Estimates from a network trained on simulations for materials that may not exist (not simulated directly)

formula; space group; theory; conduction spin splitting [meV]
CaZnO2; P3_121, #152; ML-r2SCAN + SOC; 0.0
Li2TiSe3; C2/m, #12; ML-r2SCAN + SOC; 0.0
Ca3Sc2UN6; C2/m, #12; ML-r2SCAN + SOC; 0.0
AgVF6; P4_2/mcm, #132; ML-r2SCAN + SOC; 0.0
C8H6Ag2Br2N2; P1, #1; ML-r2SCAN + SOC; 0.3
ordered Hf1.5Zr1.5MoO9; Cmc2_1, #36; ML-r2SCAN + SOC; 0.2
K2Sn2US6; C2/m, #12; ML-r2SCAN + SOC; 0.0
BeAl2Br8; C2/m, #12; ML-r2SCAN + SOC; 0.0
LiAlBr5; Pnna; ML-r2SCAN + SOC; 0.0
CsPuO2(NO3)3; R-3c, #167; ML-r2SCAN + SOC; 0.0
K12BaY13SbS25; P1; ML-r2SCAN + SOC; 0.0
WSeO4; C2/c, #15; ML-r2SCAN + SOC; 0.0
C16H16Ge2O3S; P-1, #2; ML-r2SCAN + SOC; 0.0
Li3VZn2O6; C2/m; ML-r2SCAN + SOC; 0.0
Ba2MgP2; Ibam, #72; ML-r2SCAN + SOC; 0.0
Na2ZnPdO4; I-4, #82; ML-r2SCAN + SOC; 0.3
Rb2ZrTlAuI9; P6_3mc, #186; ML-r2SCAN + SOC; 0.1
Sc2In3AgTe8; C2, #5; ML-r2SCAN + SOC; 3.4
Hf4Zn3Te3Os3Pt2; Imm2, #44; ML-r2SCAN + SOC; 5.2
AsCsSnBr6; P-31c, #163; ML-r2SCAN + SOC; 0.0
C15H12AgN3O3S; P-1, #2; ML-r2SCAN + SOC; 0.0
Ca(H2S)(SH)2; Pmc2_1, #26; ML-r2SCAN + SOC; 0.0
Ta2Fe3AlSb; R3m, #160; ML-r2SCAN + SOC; 0.3
KHfS2F; P2_1/m, #11; ML-r2SCAN + SOC; 0.0